Properties predicted by machine learning (not simulated directly)

With ML-r2SCAN+rVV10, we obtain for C11H8PN3O (No. 2) a hole effective mass of 8 m₀.
Calculations on magnesium yttrium silver selenide (MgYAgSe3) (No. 63) with ML-r2SCAN+rVV10 yield a hole effective mass of 0.8 m₀.
With ML-r2SCAN, we obtain for Ba4LuYGa2O10 (No. 2) a hole effective mass of 5 m₀.
With ML-r2SCAN+rVV10, we obtain for C16Li12N8S2 (No. 2) a hole effective mass of 4 m₀.
With ML-r2SCAN, we obtain for lithium lanthanum vanadium oxide (LiLa2VO6) (No. 9) a hole effective mass of 4 m₀.
With ML-r2SCAN+rVV10, we obtain for rubidium silver phosphide (Rb2AgP) (No. 63) a hole effective mass of 3.0 m₀.
With ML-r2SCAN+U, we obtain for MnV2F6 (P42/mnm) a hole effective mass of 16 m₀.
With ML-r2SCAN+rVV10, we obtain for BaNa6Mn2Sn3Te12 (No. 156) a hole effective mass of 1.4 m₀.
Calculations on rubidium copper phosphide (Rb3Cu3P2) (No. 166) with ML-r2SCAN+rVV10 yield a hole effective mass of 1.4 m₀.
Calculations on Sr2PbO4 (Pbam) with ML-r2SCAN yield a hole effective mass of 2.8 m₀.
With ML-r2SCAN, we obtain for LiNaTa2O6 (I4/mmm) a hole effective mass of 2.2 m₀.
With ML-r2SCAN, we obtain for CsKRb3TlF6 (P21/m) a hole effective mass of 4 m₀.